tetragonal Ba3Sc2P4 (space group I4_1/acd) was studied in ML-r2SCAN+rVV10, where its bulk modulus B0 equals 45 GPa.
SiO2-MgO-Al2O3 glass (molar ratio 44.7:37.6:17.6) was studied in ML-r2SCAN (remark: a learned potential made the glass), where its predicted band gap including tail states equals 4.2 eV.
The (100) surface of CsAg2VSe3S (space group Ama2) (from the bulk band edges) was studied in ML-r2SCAN, where its IP equals 4.4 eV.
Within ML-r2SCAN+rVV10, NaTbTe2 (space group R-3m) (at 300 K) is found to have an isotope-pure lattice thermal conductivity (LTC) of 2.6 W/mK.
Cmcm CaSO4(010) on Immm K2PtS2(011) was studied in ML-r2SCAN+rVV10 (remark: this method failed a lab check), where its interface separation energy equals 0.4 J/m².
hexagonal CrSr4Zn2Ti (space group P6_3mc) was studied in ML-r2SCAN, where its formation energy per atom equals 0.0 eV/atom.
Within ML-r2SCAN, LiVZnAgS4 (space group R-3m) is found to have a modulus of elasticity in shear of 24 GPa.
Within ML-r2SCAN, NiPd4Zn5 (space group P4/mmm) is found to have a modulus of elasticity in shear of 55 GPa.
Within ML-r2SCAN with HSE06 band edges, Fe3Pt deposited on AlP(001) (remark: this method failed a lab check) is found to have an electron injection barrier of 0.7 eV.
Within ML-r2SCAN, amorphous Al59Sb26Y15 oxide (remark: a learned potential made the glass) is found to have a ΔE_form of -2.8 eV/atom.
PbZr0.5Hf0.5O3/LaScO3 on SrZrO3(001) was studied in an ML model of a dielectric-dependent hybrid with spin–orbit coupling (remark: this method failed a lab check), where its valence-band offset (PbZr0.5Hf0.5O3 minus LaScO3) equals 0.8 eV.
rhombohedral MoS2(0001) with a tetragonal TiH2(112) overlayer was studied in ML-r2SCAN+rVV10 (remark: this method failed a lab check), where its interface separation energy equals 1.0 J/m².
the In0.3125Ga0.6875As/Ge interface on a (001) GaAs substrate was studied in ML-HSE06 with spin–orbit coupling (remark: this method failed a lab check), where its valence-band offset (In0.3125Ga0.6875As minus Ge) equals -0.4 eV.
Y4Si3O12 (space group R3c) was studied in ML-HSE06, where its predicted band-gap energy equals 6.4 eV.
Within ML-r2SCAN, Sc5HfCu6 (space group Cmmm) is found to have a formation energy per atom of -0.2 eV/atom.
Within ML-r2SCAN, CaAu4Ga2Al (space group R-3m) is found to have a formation energy per atom of -0.4 eV/atom.